Surrogate-model predictions

crystal & symmetry & case & theory & remark & result \\
\hline
alpha-gallium(III) nitride & - & K–Cd complex (K$_{\mathrm{i}}$–Cd$_{\mathrm{Ga}}$) & surrogate HSE06 & - & binding energy (positive if they attract) (Cd_Ga(-1) + K_i(+1) → Cd_Ga–K_i(0)) 0.64 eV \\
rhombohedral lanthanum aluminum oxide & R$\bar{3}$c & vanadium interstitial adjacent to a B atom occupying a La lattice site & ML-estimated HSE06 & - & binding energy (positive if they attract) (Fermi level at the valence band's top) 0.97 eV \\
4H-SiC & P63mc & As on Si's site next to vanadium (V, which isn't a vacancy) on C's site & ML-estimated HSE06 & - & binding energy (positive if they attract) (Fermi level at the valence band's top) -0.19 eV \\
InGaZnO$_4$ (indium gallium zinc oxide) & P2/m & vacancy–Si complex (V$_{\mathrm{Zn}}$–Si$_{\mathrm{Zn}}$), atomically ordered alloy & surrogate HSE06 & shallow levels aren't counted & transition level above valence band (+2/+1) 0.59 eV \\
rutile germanium oxide & - & Mo diffusing interstitially, neutral charge state & ML-r2SCAN & - & migration barrier 1.61 eV \\
wurtzite beryllium oxide & No. 186 & defect pair of Be-site Ag and Be-site Zr & ML-HSE06 & - & binding energy (positive if they attract) (Ag_Be(0) + Zr_Be(+2) → Ag_Be–Zr_Be(+2)) 0.29 eV \\
zinc-blende GaP & F-43m & Na on Ga's site next to interstitial Ga & estimated HSE06 & - & binding energy (positive if they attract) (Na_Ga(-2) + Ga_i(+1) → Na_Ga–Ga_i(-1)) 1.26 eV \\
α-quartz silicon dioxide & - & vacancy–As complex (V$_{\mathrm{O}}$–As$_{\mathrm{O}}$) & surrogate HSE06 & - & binding energy (positive if they attract) (As_O(+1) + v_O(0) → As_O–v_O(+1)) 2.73 eV \\
monoclinic hafnium dioxide & - & vacancy–Y complex (V$_{\mathrm{Hf}}$–Y$_{\mathrm{Hf}}$) & ML-estimated HSE06 & - & binding energy (positive if they attract) (Y_Hf(-1) + v_Hf(+1) → Y_Hf–v_Hf(0)) 0.67 eV \\
rhombohedral yttrium oxide fluoride & - & Ta diffusing interstitially, 1+ charge state & ML-predicted r2SCAN & - & migration barrier 1.71 eV \\
wurtzite AlN & P63mc & As on N's site next to Ge on Al's site & surrogate HSE06 & - & binding energy (positive if they attract) (Fermi level at the conduction band's bottom) 0.9 eV \\
MgO & Fm-3m & Be on Mg's site next to a vacancy of Mg & ML-predicted HSE06 & - & binding energy (positive if they attract) (between neutral defects) 0.95 eV \\
zinc-blende gallium(III) arsenide & - & Te–Be complex (Te$_{\mathrm{As}}$–Be$_{\mathrm{Ga}}$) & ML-HSE06 & - & binding energy (positive if they attract) (Be_Ga(-1) + Te_As(+1) → Be_Ga–Te_As(0)) 0.48 eV \\
bixbyite In2O3 & Ia-3 & vacancy of In next to interstitial Cr & ML-HSE06 & shallow levels aren't counted & transition level above valence band (+3/+1) 0.66 eV \\
ZnO & - & complex of a substitutional Ag impurity at the Zn site and a substitutional B impurity at the Zn site & surrogate HSE06 & - & binding energy (positive if they attract) (Fermi level at mid-gap) 0.78 eV \\
c-elemental silicon & - & H–Cl complex (H$_{\mathrm{i}}$–Cl$_{\mathrm{i}}$) & estimated HSE06 & - & binding energy (positive if they attract) (Fermi level at the conduction band's bottom) 1.65 eV \\
rutile SnO2 & P42/mnm & interstitial Cl next to interstitial F & surrogate HSE06 & - & binding energy (positive if they attract) (Cl_i(+1) + F_i(0) → Cl_i–F_i(+1)) 0.76 eV \\
monoclinic gallia & - & Na–Ca complex (Na$_{\mathrm{Ga}}$–Ca$_{\mathrm{Ga}}$) & ML-predicted HSE06 & shallow levels aren't counted & transition level above valence band (+1/0) 0.66 eV \\
HfZrO$_4$ (hafnium zirconate) & Pc & Zn–Li complex (Zn$_{\mathrm{Zr}}$–Li$_{\mathrm{Hf}}$), atomically ordered alloy & ML-estimated HSE06 & shallow levels aren't counted & transition level below conduction band (-3/-5) 3.47 eV \\
monoclinic zirconium oxide & - & In–C complex (In$_{\mathrm{Zr}}$–C$_{\mathrm{O}}$) & ML-estimated HSE06 & - & binding energy (positive if they attract) (C_O(+6) + In_Zr(-1) → C_O–In_Zr(+5)) 1.72 eV \\
α-aluminium oxide & R$\bar{3}$c & vanadium interstitial adjacent to a F atom occupying an O lattice site & ML-estimated HSE06 & - & binding energy (positive if they attract) (Fermi level at the conduction band's bottom) 2 eV \\
2H-tungsten disulphide & P6$_3$/mmc & Hf–Ca complex (Hf$_{\mathrm{W}}$–Ca$_{\mathrm{W}}$) & ML-predicted HSE06 & shallow levels aren't counted & transition level above valence band (-1/-2) 0.76 eV \\
C-type scandium(III) oxide & - & C–Al complex (C$_{\mathrm{O}}$–Al$_{\mathrm{Sc}}$) & ML-estimated HSE06 & shallow levels aren't counted & transition level above valence band (+6/+4) 2.04 eV \\
ZB indium(III) phosphide & - & Sr–Ga complex (Sr$_{\mathrm{In}}$–Ga$_{\mathrm{P}}$) & estimated HSE06 & - & binding energy (positive if they attract) (Ga_P(+4) + Sr_In(-1) → Ga_P–Sr_In(+3)) 1.67 eV \\